Learned estimates of DFT results (not first-principles results):

Task: estimate the ML-r2SCAN+rVV10 result for BL TaGaTe3 (remark: this method failed a lab check).
Answer: work of separation 0.307 J/m²